Machine-learning estimates, not calculations

ZrO2 [P42/nmc], Te_O–V_O pair carrying total charge 0, tetragonal
functional: ML-r2SCAN
energy barrier for diffusion (excluding formation): 3.24 eV

β-Si3N4, complex of substitutional Sc on the Si sublattice and an extra, interstitial Be atom
functional: ML-HSE06
remark: shallow levels aren't counted
ε(+1/-1) referenced to the valence band edge: 4.06 eV

β-Ga2O3 [C2/m], complex of substitutional In on the Ga sublattice and P at an O site
functional: ML-HSE06
fixed-charge binding energy (q = +3): -0.07 eV

silicon, interstitial Na next to interstitial Si
functional: ML-predicted HSE06
binding energy for E_F pinned at the valence band's top: -0.43 eV

MgO [Fm-3m], interstitial As atom in the +1 charge state, rock-salt
functional: ML-predicted r2SCAN
migration energy: 1.08 eV

HfSiO4 [I41/amd], mobile interstitial W in the 0 charge state, zircon-type
functional: estimated r2SCAN
migration barrier: 1.17 eV

α-quartz SiO2, first-neighbour pair formed by a vacant Si site and the C interstitial
functional: surrogate HSE06
binding energy (positive if they attract) (v_Si(-1) + C_i(0) → v_Si–C_i(-1)): 6.3 eV

bixbyite Y2O3, Ta on Y's site next to interstitial Be
functional: ML-predicted HSE06
fixed-charge binding energy (q = +2): 0.65 eV

bulk 2H-MoS2, P substituting for S directly beside the Cu-on-Mo substitution
functional: ML-HSE06
remark: shallow levels aren't counted
-1/-2 level relative to the VBM: 0.69 eV

wurtzite AlN, Mn on Al's site next to interstitial Co
functional: surrogate HSE06
binding energy (positive if they attract) (Mn_Al(+1) + Co_i(+2) → Mn_Al–Co_i(+3)): -0.38 eV

AlAs [F-43m], Cd migration by the vacancy mechanism, zinc-blende, on Al's site, paired with a vacancy of Al, charge -4
functional: ML-predicted r2SCAN
diffusion barrier: 1.89 eV

zinc-blende InP [F-43m], substitutional As on the In site adjacent to Si on the In sublattice
functional: surrogate HSE06
remark: shallow levels aren't counted
+2/+1 level relative to the VBM: 0.54 eV